Estimated by a model fitted to DFT

- cubic SrTl (111) on a fcc Cu (111) substrate: ML-estimated r2SCAN+rVV10 work of separation per unit area 1.94 J/m²
- Fd-3m Bi2Sn2O7(110) on Pnma YF3(010): ML-estimated r2SCAN+rVV10 work of separation per unit area 0.53 J/m²
- rhombohedral CaPtF6 (01-12) on a cubic PbTe (110) substrate: ML-estimated r2SCAN+rVV10 work of separation per unit area 0.52 J/m²
- cubic ZrB12 (110) on a monoclinic Cu2SiS3 (010) substrate: ML-estimated r2SCAN+rVV10 (remark: this method failed a lab check: work of separation) work of separation per unit area 2.33 J/m²
- trigonal Ni2In3 (0001) on a cubic TaIr3 (110) substrate: ML-estimated r2SCAN+rVV10 work of separation per unit area 4.05 J/m²
- cubic CoCr2O4 (100) on a cubic ZnGa2O4 (100) substrate: ML-estimated r2SCAN+rVV10 work of separation per unit area 5.1 J/m²
- NaCl-type InTe (111) on a pyrite-type PdSb2 (111) substrate: ML-estimated r2SCAN+rVV10 work of separation per unit area 1.77 J/m²
- B2 PrHg (110) on a cubic InSb (110) substrate: ML-estimated r2SCAN+rVV10 (remark: this method failed a lab check: work of separation) work of separation per unit area 1.42 J/m²